Estimates, from a fitted model

# ML-estimated Debye temperature Θ_D [K]; ML-estimated shear modulus [gigapascals]; ML-estimated volume modulus [GPa]
V2RuSb12, 241, 39.5, 74
ZnSrAsF, 323, 34.0, 62
Mg4Ge7Si6, 370, 40.2, 67
HCu3Bi4O12, 279, 34.6, 79
RuEuS, 260, 46.1, 87
Fe0.96Ni0.04, 453, 75, 155
BaBiTe2.98Se0.02, 164, 18.1, 31.9
Ni3FeC [Pm-3m], 385, 70, 202
NiCeSrO4, 407, 63, 126
Ti2TaSiAsP, 460, 100, 165
Ta3Ge, 257, 81, 200
BiTi2S, 280, 46.4, 98
Co2ZrGe, 394, 80, 173
YIr3, 197, 53, 207
IrGd2, 171, 24.2, 72
Sc2Zr3C2N3, 665, 159, 212